MoAlLaBaO7 (Pnma)
functional: ML-r2SCAN
magnon bandwidth: 28 meV

Cr2PbNa2O8 (R-3m)
functional: ML-r2SCAN
bulk over shear modulus: 2.33